Rough figures, taken from calculations and perturbed at random

crystal	space group	system	theory	result
hafnium orthosilicate	I4₁/amd, #141	Hᵢ diffusion, zircon-type, +1 charge state	approximate DFT (r2SCAN)	Em along [0 0 1] 0.18 eV
indium sesquioxide	Ia3̄, #206	Arᵢ diffusion, bixbyite, neutral	approximate DFT (r2SCAN)	E_mig for 3D diffusion 2.52 eV